An O vacancy defect in C22H32N4O4 (space group P-1) was studied in ML-HSE (remark: further charges may be stable), where its (0/−) defect level above the top of the valence band equals 4.20 eV. amorphous B33C67 (density 2.356 g/cm³) was studied in ML-r2SCAN+rVV10 (remark: a learned potential made the glass), where its ΔE_f equals 0.47 eV/atom. a Sr3Ta electrode on a-Al2O3 was studied in ML-r²SCAN (remark: a learned potential made the glass), where its rigid work of separation equals 2.60 J m-2. Within ML-r²SCAN, a film of TiGa3 on diamond(111) is found to have an interfacial energy of 3.04 J m-2. Within ML-r2SCAN+rVV10 with HSE06 band edges, BiOI monolayer/Y(0001) (remark: this method failed a lab check) is found to have a Φ_Bn of -0.76 eV. Within ML-r²SCAN, a dilute Zr solute in Cr (space group Im-3m) is found to have a solution energy relative to the elemental solute of 1.79 eV. Within ML-r2SCAN+rVV10, amorphous Si0.65B0.31Al0.04O1.825 (remark: a learned potential made the glass) is found to have a density of 2.10 g/cc. Within ML-r2SCAN+rVV10, amorphous Al0.32Ti0.31Sr0.24Lu0.13O1.535 (remark: a learned potential made the glass) is found to have an elastic modulus of 93 GPa. Within ML-r2SCAN+rVV10, amorphous Y0.74Al0.19Si0.07O1.535 (remark: a learned potential made the glass) is found to have an elastic modulus of 113 GPa. A (0 0 1) slab of Pt-Pd-Bi compound Pt2PdBi2 (space group P4/nmm) was studied in ML-r²SCAN, where its r2SCAN-calculated adsorption energy E_ads for H2O equals -0.21 eV. Within ML-r2SCAN+rVV10, AgPaSnS4 (space group Imma) is found to have a formation energy from the elements of -1.02 eV/atom. a film of NbAu2 on c-BN(110) was studied in ML-r²SCAN, where its interfacial energy equals 3.69 J m-2. SiO2/HfO2 (amorphous, oxide dipole layer with Al/Ti = 50/50) was studied in ML-r²SCAN (remark: a learned potential made the glass; this method failed a lab check; the HfO2 is largely crystalline), where its threshold voltage shift equals 0.081 V. Pu5Te4S (space group I4/mmm) was studied in ML-r2SCAN+rVV10, where its predicted electronic band gap equals 0.00 eV. Within ML-r2SCAN+rVV10, TlCeAgS3 (space group Cmcm) is found to have a shear modulus G of 18.1 GPa. Within ML-r²SCAN, Ru2Cu3 (space group C2/m) is found to have a bulk modulus B_0 of 211 GPa. Within ML-r²SCAN, a (11-20) slab of Hf6Ta12TiNb2Mo4W2 (space group P3m1) is found to have a specific surface energy of 2.50 J m-2. amorphous Si57Ni34P9 oxide was studied in ML-r2SCAN+rVV10 (remark: a learned potential made the glass), where its elastic modulus equals 66 GPa. a-Eu0.8Nd0.2O1.5 deposited on InP was studied in ML-r2SCAN with hybrid band edges (remark: a learned potential made the glass; this method failed a lab check; 4f levels left out), where its electron injection barrier equals 2.23 eV. potassium tin antimonide (KSnSb) (space group R-3m) was studied in ML-r2SCAN+rVV10, where its electron band mass equals 0.234 m0. InAs/Hg0.125Cd0.875S0.6875Se0.3125, coherently strained to (110)-oriented InP was studied in ML-HSE06+SOC (remark: this method failed a lab check), where its VBM of InAs relative to Hg0.125Cd0.875S0.6875Se0.3125 equals 1.19 eV. Within ML-r²SCAN, Tb2Ti6BiPt9 (space group P6/mmm) is found to have a shear modulus G of 67 GPa. Within ML-r²SCAN, Ag2BiTeO6 (space group R-3) is found to have a shear modulus G of 44.9 GPa. IrAsSe (space group R-3) was studied in ML-G0W0 with spin-orbit coupling, where its predicted electronic band gap equals 1.61 eV.